Calculated results with some random noise added

Crystal  Space group  Case  Functional  Remark  Result
HfSiO4  I41/amd  N on O's site next to P on Si's site  approximate hybrid DFT (HSE06)  N_O–P_Si(-4) has rearranged away from the named sites; some electrons of N_O–P_Si(-4) may be the host's own; some electrons of P_Si(-3) may be the host's own  Eb for N_O′ + P_Si′′′ -> (N_O–P_Si)′′′′ (energy cost of separating the pair) -0.55 eV
2H-WSe2  -  missing Se atom neighboring a missing W atom  approximate hybrid DFT (HSE06)  -  Eb for v_Se× + v_W× -> (v_Se–v_W)× (energy cost of separating the pair) 2.09 eV
wurtzite GaN  P63mc, No. 186  C atom occupying a Ga lattice site neighboring a Li atom occupying a Ga lattice site  approximate hybrid DFT (HSE06)  -  Eb for C_Ga• + Li_Ga′′ -> (C_Ga–Li_Ga)′ (energy cost of separating the pair) 1.36 eV
HfZrO4  Pc  Mg on Hf's site next to Sr on Hf's site, an ordered alloy  approximate hybrid DFT (HSE06)  the host may rearrange around Mg_Hf(0)  Eb for Mg_Hf× + Sr_Hf× -> (Mg_Hf–Sr_Hf)× (energy cost of separating the pair) 0.97 eV
cuprite Cu2O  -  Zn atom occupying a Cu lattice site neighboring H at an interstitial site  approximate hybrid DFT (HSE06)  -  Eb for Zn_Cu• + H_i• -> (Zn_Cu–H_i)•• (energy cost of separating the pair) -0.17 eV
A-La2O3  -  Al atom occupying a La lattice site neighboring a missing O atom  approximate hybrid DFT (HSE06)  -  Eb for Al_La× + v_O× -> (Al_La–v_O)× (energy cost of separating the pair) 0.24 eV
monoclinic HfO2  P21/c, No. 14  Ba atom occupying a Hf lattice site neighboring a W atom occupying a Hf lattice site  approximate hybrid DFT (HSE06)  the host may rearrange around Ba_Hf(0)  Eb for neutral defects (energy cost of separating the pair) 4.41 eV
bromellite (BeO)  -  missing O atom neighboring H at an interstitial site  approximate hybrid DFT (HSE06)  -  Eb for v_O× + H_i′ -> (v_O–H_i)′ (energy cost of separating the pair) 1.1 eV
beta-Si3N4  -  missing Si atom neighboring O at an interstitial site  approximate hybrid DFT (HSE06)  the host may rearrange around v_Si–O_i(-6); v_Si–O_i(-6) may not be converged; v_Si–O_i can rearrange into a lower defect; v_Si(-4) may not be converged; v_Si can rearrange into a lower defect; the host may rearrange around O_i(-2)  Eb for v_Si′′′′ + O_i′′ -> (v_Si–O_i)′′′′′′ (energy cost of separating the pair) -1.73 eV
3C-SiC  F-43m  Al on Si's site next to N on C's site  approximate hybrid DFT (HSE06)  -  Eb for EF = Ev + Eg/2 (energy cost of separating the pair) 0.84 eV
zinc blende CdTe  -  In atom occupying a Cd lattice site neighboring a missing Te atom  approximate hybrid DFT (HSE06)  -  Eb for p-type limit, EF = Ev (energy cost of separating the pair) -0.94 eV
CuAu-I ordered InGaAs2  P-4m2  Si on Ga's site next to a vacancy of As, an ordered alloy  approximate hybrid DFT (HSE06)  -  Eb for neutral defects (energy cost of separating the pair) 0.37 eV
wurtzite ZnO  P63mc, No. 186  Al atom occupying a Zn lattice site neighboring an In atom occupying a Zn lattice site  approximate hybrid DFT (HSE06)  -  Eb for neutral defects (energy cost of separating the pair) -0.43 eV
O4 Si1 Zr1  I41/amd, No. 141  missing O atom neighboring H at an interstitial site  approximate hybrid DFT (HSE06)  -  Eb for Fermi level at the host's own trapped electron's level (energy cost of separating the pair) 0.5 eV
wurtzite AlN  P63mc  O on N's site next to Ti on Al's site  approximate hybrid DFT (HSE06)  -  Eb for O_N• + Ti_Al× -> (O_N–Ti_Al)• (energy cost of separating the pair) 0.01 eV
cubic GaAs  -  antisite Ga on the As sublattice neighboring a Sn atom occupying a Ga lattice site  approximate hybrid DFT (HSE06)  Ga_As–Sn_Ga(+1) can rearrange into a lower defect  Eb for Ga_As× + Sn_Ga• -> (Ga_As–Sn_Ga)• (energy cost of separating the pair) 0.74 eV
c-Si  -  Pt at a substitutional site neighboring the vacancy  approximate hybrid DFT (HSE06)  -  Eb for EF = Ev + Eg/2 (energy cost of separating the pair) 3.95 eV
monoclinic ZrO2  -  F atom occupying an O lattice site neighboring a Sr atom occupying a Zr lattice site  approximate hybrid DFT (HSE06)  the host may rearrange around Sr_Zr(0)  Eb for neutral defects (energy cost of separating the pair) 3.76 eV
anatase TiO2  I41/amd  N on O's site next to interstitial H  approximate hybrid DFT (HSE06)  -  Eb for neutral defects (energy cost of separating the pair) 2.52 eV
zinc-blende InP  F-43m  Sn on In's site next to a vacancy of P  approximate hybrid DFT (HSE06)  -  Eb for Sn_In• + v_P• -> (Sn_In–v_P)•• (energy cost of separating the pair) 0.21 eV
C  Fd-3m, No. 227  Al at a substitutional site neighboring Mg at a substitutional site  approximate hybrid DFT (HSE06)  -  Eb for neutral defects (energy cost of separating the pair) 4.86 eV
α-quartz GeO2  P3121, No. 152  Al atom occupying a Ge lattice site neighboring a N atom occupying an O lattice site  approximate hybrid DFT (HSE06)  Al_Ge–N_O(+2) has rearranged away from the named sites; the host may rearrange around Al_Ge–N_O(+2); the host may rearrange around N_O(+2)  Eb for Fermi level at the host's own trapped hole's level (energy cost of separating the pair) 1.76 eV
monoclinic Ga2O3  -  Li atom occupying a Ga lattice site neighboring a N atom occupying an O lattice site  approximate hybrid DFT (HSE06)  -  Eb for Li_Ga′ + N_O• -> (Li_Ga–N_O)× (energy cost of separating the pair) 1.64 eV
sinoite (Si2N2O)  -  P atom occupying a Si lattice site neighboring a P atom occupying a Si lattice site  approximate hybrid DFT (HSE06)  some electrons of P_Si–P_Si(-4) may be the host's own; P_Si–P_Si(-4) may not be converged; some electrons of P_Si(-3) may be the host's own  Eb for n-type limit, EF = Ec (energy cost of separating the pair) -1.46 eV
cubic In2O3  -  Mo atom occupying an In lattice site neighboring a Si atom occupying an In lattice site  approximate hybrid DFT (HSE06)  -  Eb for Fermi level at the host's own trapped hole's level (energy cost of separating the pair) -0.3 eV